ML estimates for materials that may not exist (not first-principles results).

ML-DFT-r2SCAN run on Ru2W2Ba (I4mm), (103) surface finished: work function = 3.12 eV
ML-DFT-r2SCAN run on TcAg3F12 (P-1), (011) surface, from the bulk band edges finished: ionization potential = 8.13 eV
ML-r²SCAN+rVV10 run on Sc(0001) on top of MoO3(100) (remark: this method failed a lab check) finished: work of separation = 5.04 J/m²
ML-DFT-r2SCAN run on RbLi(NO3)2 (P-4m2) finished: shear modulus = 8.1 GPa
an ML model of a dielectric-dependent hybrid with spin–orbit coupling run on Y0.5Bi0.5Al0.25In0.75O3/SrHfO3 heterojunction on KTaO3(001) (remark: this method failed a lab check) finished: electron barrier from the first layer into the second = 0.92 eV
ML-DFT-r2SCAN run on niobium metal (Nb), dilute Mg impurity finished: heat of solution from its element = 0.73 eV
ML-DFT-r2SCAN run on IrLa/a-SiO2 stack (remark: a learned potential made the glass) finished: unrelaxed work of separation = 1.79 J/m²
ML-DFT-r2SCAN run on AlCa (Pm-3m) finished: resistivity at 300 K = 15.9 μΩ cm
ML-DFT-r2SCAN run on YLa4C3 (R-3m) finished: estimated band gap = 0.00 eV
ML-r²SCAN+rVV10 with HSE06 band edges run on α-ThSiO4(110) covered by monoclinic SrGeO3(10-1) finished: valence offset (film less substrate) = -0.10 eV
ML-r²SCAN+rVV10 run on monolayer GeS on Au(110) finished: unrelaxed work of separation = 1.08 J/m²
ML-r²SCAN+rVV10 run on PtNiSe4 (P2/m) finished: estimated band gap = 0.00 eV
ML-r²SCAN+rVV10 with HSE06 band edges run on ZrC(100) contact to ML WSSe (S side down) (remark: this method failed a lab check) finished: electron barrier = 0.20 eV
ML-DFT-r2SCAN run on Tc3V (P4/mmm), (103) surface finished: work function = 4.53 eV
ML-r²SCAN with HSE06 band edges run on InCuTeS (Cc), Mg_Cu defect, in the growth that favours it most (remark: further charges may be stable) finished: formation energy with Fermi level in mid gap = 0.58 eV
ML-DFT-r2SCAN run on crystalline V3MoC4 on amorphous Al2O3 with 2 O/nm² between them (remark: a learned potential made the glass) finished: unrelaxed work of separation = 1.92 J/m²
ML-DFT-HSE06 run on CuK2O2 (Pbcn) finished: electronic permittivity = 3.04
ML-DFT-r2SCAN run on Y2MgIrO6 (R3) finished: hole mass = 6.2 m_e
ML-r²SCAN+rVV10 run on amorphous In75Al18Si7 oxide (remark: a learned potential made the glass) finished: formation energy = -2.12 eV/atom
ML-DFT-r2SCAN run on Ag3HSe2O8 (P-1) finished: electronic permittivity = 3.61
ML-DFT-HSE06 run on Ba2Se3O7 (R-3c), Cl_O defect (remark: further charges may be stable) finished: transition level above valence band (+1/0) = 2.10 eV
ML-DFT-r2SCAN run on interface between Er3Si5 and AlGaN2(10-10) finished: interface energy = 0.23 J/m²
ML-r²SCAN+rVV10 run on Bi(0001) on top of RuO2(100) (remark: this method failed a lab check) finished: work of separation = 0.78 J/m²
ML-DFT-HSE06 run on Lu6Mg3O2N2Se6F2 (P-1) finished: estimated band gap = 3.05 eV